Approximate values: calculated results with some random noise added.

Approximate r2SCAN+rVV10 work of separation for Pm-3m NdZn(110) on Pm-3n Nb3Ge(110): about 3.44 J/m².
The approximate r2SCAN+rVV10 with HSE06 band edges number for the hole barrier from the lower sheet into the upper of the 2D heterostructure BiTeCl/phosphorene (remark: unreliable, as it has next to no gap; this method failed a lab check: barrier for holes) is about 1.14 eV.
The approximate HSE06 hybrid DFT number for the binding energy (positive if they attract) (Fermi level at the conduction band's bottom) of the Sn-H pair (Sn$_{\mathrm{Ga}}$–H$_{\mathrm{i}}$) in IGZO (P2/m, #10, chemically ordered alloy) is -0.1 eV.
Within the approximate r2SCAN (VASP, relaxed, spin orbit: False) approximation, the shift of the electron barrier for In_Si at the a-Ti$_{0.50}$(Si,Ge)0.50/Si$_{0.5}$Ge$_{0.5}$ contact (sample 3, plane 4, site 1, neighbours: 1 Ge, 3 Si) takes the value about 0.48 eV.
The value we adopt for the approximate r2SCAN+rVV10 with HSE06 band edges hole barrier from the lower sheet into the upper of the 2D heterostructure SnS/ZrNBr (remark: this method failed a lab check: barrier for holes) is about -2.0 eV.
If you need the hole barrier from the first layer into the second for In0.375Al0.625As0.625P0.375/Al0.5625Ga0.4375As on GaAs(001), approximate HSE06 + spin-orbit coupling gives -0.10 eV.
For a Σ5(210) grain boundary in Ir with Si in hole 1, the segregation energy per defect at the approximate r2SCAN meta-GGA level of theory is about -1.46 eV.
Applied to P on the Si site (PSi) in low quartz (silicon dioxide), approximate r2SCAN meta-GGA gives the transition level above valence band (+1/-1) as about 5.53 eV.
Property: hole barrier from the lower sheet into the upper; system: the 2D heterostructure PtSTe/Mo$_{0.5}$W$_{0.5}$Se$_{2}$ (remark: this method failed a lab check: barrier for holes); approximate r2SCAN+rVV10 with HSE06 band edges value: -0.8 eV.
The approximate r2SCAN+rVV10 functional places the work of separation for the TaS$_{3}$ (10-2)/Al$_{5}$C$_{3}$N (0001) interface (remark: this method failed a lab check: work of separation) at 0.10 J/m².
The approximate HSE06 + spin-orbit coupling result for the electron barrier from the first layer into the second of the Zn$_{0.125}$Cd$_{0.875}$S$_{0.5}$Te$_{0.5}$/In$_{0.1875}$Ga$_{0.8125}$As$_{0.1875}$Sb$_{0.8125}$ heterojunction, coherently strained to (110)-oriented GaSb (remark: this method failed a lab check: barrier for electrons) is about -0.05 eV.
The approximate r2SCAN meta-GGA result for the upper bound on the migration barrier (in all three dimensions) of Pd migration by the interstitial mechanism in GeO2 (P3121, α-quartz, charge +2) is about 1.52 eV.
Entry for the Cl–vacancy pair moving on the O sublattice in aluminium oxide (R-3c, #167, corundum, q = +1) (remark: At the highest saddle the closed shell isn't the lowest electronic state): approximate r2SCAN meta-GGA top of the highest hop in which the guest moves = 4.7 eV.
In approximate r2SCAN meta-GGA, the segregation energy (from the interior of In0.5Ga0.5P) associated with Zn in place of Al, Ga or In at the interface of In0.5Al0.5P on In0.5Ga0.5P(001) (1.55×10¹⁴ per cm²) is about 0.0 eV.
The predicted electron barrier from the first layer into the second for AlAs/AlAs0.3125P0.6875 on AlAs(110), using approximate HSE06 + spin-orbit coupling, is -0.39 eV.
